film of orthorhombic molybdenum trioxide (100) on monoclinic zinc metasilicate (100) / ML-r2SCAN+rVV10 / dipole potential step across the interface 0.30 eV
OsTaNb6 (Amm2) / ML-DFT-r2SCAN / single-crystal elastic constant C12 161 GPa
TaYPtCu (I-4m2) / ML-DFT-r2SCAN / Im ε_inter at ħω = 1.5 eV 25.3
Pt5Ga3 on AlN(10-10) / ML-r2SCAN with HSE06 band edges (remark: this method failed a lab check) / p-type Schottky barrier height 2.63 eV
Sr2CdMgO2S2 (P3m1), at 300 K / ML-DFT-r2SCAN / anharmonic phonon line width in % of frequency (heat-capacity-weighted average) 1.78
cesium sodium selenide CsNaSe (P4/nmm) / ML-r2SCAN+rVV10 / electron density-of-states effective mass 0.27 m₀
magnesium tin tantalum oxide Mg₂SnTa₂O₈ (C2/c) / ML-DFT-r2SCAN / cohesive energy 6.25 eV atom⁻¹
ScRuAuAl intermetallic (P3̄m1) / ML-DFT-r2SCAN / longitudinal wave velocity 4.87 km/s